A fitted model's guesses for materials that may not exist (not first-principles results).

When AlAs0.75Sb0.25/Zn0.1875Cd0.8125Se on GaSb(001) is calculated with ML-HSE06 with spin–orbit coupling (remark: this method failed a lab check), the barrier height for electrons going from AlAs₀.₇₅Sb₀.₂₅ to Zn₀.₁₈₇₅Cd₀.₈₁₂₅Se is -0.66 eV.

We ran ML-HSE06 with spin–orbit coupling on the interface of Sn with ZnSe, coherently strained to (110)-oriented GaAs (remark: this method failed a lab check) and found that its barrier height for electrons going from Sn to ZnSe is 0.23 eV.

When the interface of Al₀.₆₂₅Ga₀.₃₇₅As₀.₂₅Sb₀.₇₅ with In₀.₇₅Ga₀.₂₅As₀.₅₆₂₅Sb₀.₄₃₇₅, coherently strained to (110)-oriented GaSb is calculated with ML-HSE06 with spin–orbit coupling (remark: this method failed a lab check), the barrier height for electrons going from Al₀.₆₂₅Ga₀.₃₇₅As₀.₂₅Sb₀.₇₅ to In₀.₇₅Ga₀.₂₅As₀.₅₆₂₅Sb₀.₄₃₇₅ is -0.93 eV.

When the interface of Si₁₋ₓSnₓ (x = 0.09375) with Si₁₋ₓGeₓ (x = 0.9375), coherently strained to (001)-oriented Si is calculated with ML-HSE06 with spin–orbit coupling (remark: this method failed a lab check), the barrier height for electrons going from Si₀.₉₀₆₂₅Sn₀.₀₉₃₇₅ to Si₀.₀₆₂₅Ge₀.₉₃₇₅ is 0.39 eV.

When the interface of Hg₀.₅₆₂₅Cd₀.₃₁₂₅Mg₀.₁₂₅Te with Hg₀.₃₁₂₅Cd₀.₆₈₇₅S₀.₀₆₂₅Te₀.₉₃₇₅, coherently strained to (001)-oriented Hg₀.₃₇₅Cd₀.₆₂₅S is calculated with ML-HSE06 with spin–orbit coupling (remark: this method failed a lab check), the barrier height for electrons going from Hg₀.₅₆₂₅Cd₀.₃₁₂₅Mg₀.₁₂₅Te to Hg₀.₃₁₂₅Cd₀.₆₈₇₅S₀.₀₆₂₅Te₀.₉₃₇₅ is 0.07 eV.

We ran ML-HSE06 with spin–orbit coupling on the interface of Ge with Si₁₋ₓGeₓ (x = 0.28125), coherently strained to (001)-oriented Si₀.₇₅Sn₀.₂₅ (remark: this method failed a lab check) and found that its barrier height for electrons going from Ge to Si₀.₇₁₈₇₅Ge₀.₂₈₁₂₅ is -0.44 eV.

When the interface of GaSb with MgSe₁₋ₓTeₓ (x = 0.1875), coherently strained to (001)-oriented In₀.₁₂₅Al₀.₈₇₅Sb is calculated with ML-HSE06 with spin–orbit coupling (remark: this method failed a lab check), the barrier height for electrons going from GaSb to MgSe₀.₈₁₂₅Te₀.₁₈₇₅ is 0.46 eV.

When the interface of In₀.₁₈₇₅Al₀.₈₁₂₅As₀.₁₈₇₅Sb₀.₈₁₂₅ with InₓAl₁₋ₓAs (x = 0.75), coherently strained to (001)-oriented GaSb is calculated with ML-HSE06 with spin–orbit coupling (remark: this method failed a lab check), the barrier height for electrons going from In₀.₁₈₇₅Al₀.₈₁₂₅As₀.₁₈₇₅Sb₀.₈₁₂₅ to In₀.₇₅Al₀.₂₅As is -1.08 eV.

We ran ML-HSE06 with spin–orbit coupling on the interface of GaSb with Zn₀.₅Cd₀.₅Se₀.₆₈₇₅Te₀.₃₁₂₅, coherently strained to (001)-oriented GaAs (remark: this method failed a lab check) and found that its barrier height for electrons going from GaSb to Zn₀.₅Cd₀.₅Se₀.₆₈₇₅Te₀.₃₁₂₅ is -0.29 eV.

When the interface of Zn₀.₁₂₅Cd₀.₁₂₅Mg₀.₇₅S₀.₇₅Se₀.₂₅ with GaAs₁₋ₓPₓ (x = 0.3125), coherently strained to (001)-oriented ZnSe₀.₉₃₇₅Te₀.₀₆₂₅ is calculated with ML-HSE06 with spin–orbit coupling (remark: this method failed a lab check), the barrier height for electrons going from Zn₀.₁₂₅Cd₀.₁₂₅Mg₀.₇₅S₀.₇₅Se₀.₂₅ to GaAs₀.₆₈₇₅P₀.₃₁₂₅ is -0.12 eV.

We ran ML-HSE06 with spin–orbit coupling on the interface of GaAs₁₋ₓPₓ (x = 0.0625) with InₓGa₁₋ₓAs (x = 0.125), coherently strained to (001)-oriented GaAs (remark: this method failed a lab check) and found that its barrier height for electrons going from GaAs₀.₉₃₇₅P₀.₀₆₂₅ to In₀.₁₂₅Ga₀.₈₇₅As is -0.18 eV.

When Al0.9375Ga0.0625As0.1875Sb0.8125/AlSb on InAs(001) is calculated with ML-HSE06 with spin–orbit coupling (remark: this method failed a lab check), the barrier height for electrons going from Al₀.₉₃₇₅Ga₀.₀₆₂₅As₀.₁₈₇₅Sb₀.₈₁₂₅ to AlSb is 0.06 eV.

We ran ML-HSE06 with spin–orbit coupling on Si0.0625Ge0.9375/In0.1875Al0.5625Ga0.25As on InP(001) (remark: this method failed a lab check) and found that its barrier height for electrons going from Si₀.₀₆₂₅Ge₀.₉₃₇₅ to In₀.₁₈₇₅Al₀.₅₆₂₅Ga₀.₂₅As is 0.47 eV.

We ran ML-HSE06 with spin–orbit coupling on the interface of In₀.₈₁₂₅Al₀.₁₈₇₅As₀.₄₃₇₅P₀.₅₆₂₅ with HgₓCd₁₋ₓS (x = 0.125), coherently strained to (001)-oriented InP (remark: this method failed a lab check) and found that its barrier height for electrons going from In₀.₈₁₂₅Al₀.₁₈₇₅As₀.₄₃₇₅P₀.₅₆₂₅ to Hg₀.₁₂₅Cd₀.₈₇₅S is -0.40 eV.

When the interface of AlₓGa₁₋ₓN (x = 0.6875) with In₀.₃₁₂₅Al₀.₃₁₂₅Ga₀.₃₇₅N, coherently strained to (0001)-oriented GaN is calculated with ML-HSE06 with spin–orbit coupling (remark: this method failed a lab check), the barrier height for electrons going from Al₀.₆₈₇₅Ga₀.₃₁₂₅N to In₀.₃₁₂₅Al₀.₃₁₂₅Ga₀.₃₇₅N is -1.31 eV.

When the interface of ZnₓCd₁₋ₓSe (x = 0.4375) with Hg₀.₁₈₇₅Cd₀.₆₈₇₅Mg₀.₁₂₅S₀.₈₇₅Se₀.₁₂₅, coherently strained to (001)-oriented ZnTe is calculated with ML-HSE06 with spin–orbit coupling (remark: this method failed a lab check), the barrier height for electrons going from Zn₀.₄₃₇₅Cd₀.₅₆₂₅Se to Hg₀.₁₈₇₅Cd₀.₆₈₇₅Mg₀.₁₂₅S₀.₈₇₅Se₀.₁₂₅ is -0.22 eV.

We ran ML-HSE06 with spin–orbit coupling on the interface of MgSe with Ge₁₋ₓSnₓ (x = 0.03125), coherently strained to (001)-oriented Si₀.₇₅Ge₀.₂₅ (remark: this method failed a lab check) and found that its barrier height for electrons going from MgSe to Ge₀.₉₆₈₇₅Sn₀.₀₃₁₂₅ is -0.23 eV.

When the interface of Zn₀.₂₅Cd₀.₇₅S₀.₅Se₀.₅ with InAs₁₋ₓPₓ (x = 0.3125), coherently strained to (001)-oriented In₀.₅₆₂₅Al₀.₄₃₇₅As is calculated with ML-HSE06 with spin–orbit coupling (remark: this method failed a lab check), the barrier height for electrons going from Zn₀.₂₅Cd₀.₇₅S₀.₅Se₀.₅ to InAs₀.₆₈₇₅P₀.₃₁₂₅ is -0.19 eV.

When the interface of ZnS₁₋ₓTeₓ (x = 0.8125) with In₀.₁₈₇₅Al₀.₀₆₂₅Ga₀.₇₅As₀.₃₇₅Sb₀.₆₂₅, coherently strained to (110)-oriented InAs is calculated with ML-HSE06 with spin–orbit coupling (remark: this method failed a lab check), the barrier height for electrons going from ZnS₀.₁₈₇₅Te₀.₈₁₂₅ to In₀.₁₈₇₅Al₀.₀₆₂₅Ga₀.₇₅As₀.₃₇₅Sb₀.₆₂₅ is -0.59 eV.

When the interface of InₓGa₁₋ₓAs (x = 0.625) with In₀.₉₃₇₅Ga₀.₀₆₂₅As₀.₂₅P₀.₇₅, coherently strained to (001)-oriented InP is calculated with ML-HSE06 with spin–orbit coupling (remark: this method failed a lab check), the barrier height for electrons going from In₀.₆₂₅Ga₀.₃₇₅As to In₀.₉₃₇₅Ga₀.₀₆₂₅As₀.₂₅P₀.₇₅ is 0.26 eV.

We ran ML-HSE06 with spin–orbit coupling on the interface of In₀.₂₅Ga₀.₇₅As₀.₈₇₅Sb₀.₁₂₅ with Al₀.₈₇₅Ga₀.₁₂₅As₀.₆₂₅Sb₀.₃₇₅, coherently strained to (110)-oriented In₀.₂₅Ga₀.₇₅As (remark: this method failed a lab check) and found that its barrier height for electrons going from In₀.₂₅Ga₀.₇₅As₀.₈₇₅Sb₀.₁₂₅ to Al₀.₈₇₅Ga₀.₁₂₅As₀.₆₂₅Sb₀.₃₇₅ is 0.48 eV.

When AlSb/MgS0.9375Se0.0625 on GaP(001) is calculated with ML-HSE06 with spin–orbit coupling (remark: this method failed a lab check), the barrier height for electrons going from AlSb to MgS₀.₉₃₇₅Se₀.₀₆₂₅ is 0.52 eV.

When the interface of AlAs₁₋ₓPₓ (x = 0.4375) with InₓAl₁₋ₓP (x = 0.875), coherently strained to (001)-oriented GaAs is calculated with ML-HSE06 with spin–orbit coupling (remark: this method failed a lab check), the barrier height for electrons going from AlAs₀.₅₆₂₅P₀.₄₃₇₅ to In₀.₈₇₅Al₀.₁₂₅P is 0.08 eV.

When the interface of ZnS₀.₃₁₂₅Se₀.₁₈₇₅Te₀.₅ with ZnₓMg₁₋ₓSe (x = 0.5625), coherently strained to (001)-oriented InP is calculated with ML-HSE06 with spin–orbit coupling (remark: this method failed a lab check), the barrier height for electrons going from ZnS₀.₃₁₂₅Se₀.₁₈₇₅Te₀.₅ to Zn₀.₅₆₂₅Mg₀.₄₃₇₅Se is -0.12 eV.